Estimates, from a fitted model

For each compound: ML-estimated band gap [eV]; ML-estimated modulus of compression [GPa]; ML-estimated thermal expansion coefficient α [10⁻⁶/K]
SrNd4Cu2Se2O7: 2.08, 101, 12.6
PbTb0.95Eu0.05O2I: 3.11, 47.3, 14.0
Ba0.75S2SnSr0.25: 2.19, 35.5, 14.1
Cd0.94Zn0.06O: 2.57, 146, 13.5
EuHgGeS4: 2.35, 41.4, 12.0
Au0.96Ag0.04BS2: 2.81, 61, 9.7
In0.08Ga1.92O3: 4.80, 182, 6.3
Ge0.07Sn0.93S (No. 62): 1.13, 34.8, 14.7